These calculated values have been blurred a little, so none is exact

According to approximate HSE06, C on Si's site next to Ge on Si's site in β-Si3N4 has an energy of the -1/-2 transition below the conduction band bottom of 1.68 eV. According to approximate HSE06, Al on the Si sublattice directly beside the Fe interstitial in silicon (remark: at or just beyond a band edge in HSE06) has a distance of the 0/-1 level below the conduction band of -0.51 eV. At the approximate HSE06 level, a complex of a vacant Al site and the Zn_Al substitutional defect at nearest-neighbour separation in wurtzite AlN (P63mc) (remark: Zn_Al–v_Al can rearrange into a lower defect) shows a -2/-3 transition level relative to the CBM (downward) of 2.78 eV. At the approximate HSE06 level, Hf on La's site next to a vacancy of La in A-La2O3 shows a 0/-2 thermodynamic level below the CBM of 3.44 eV.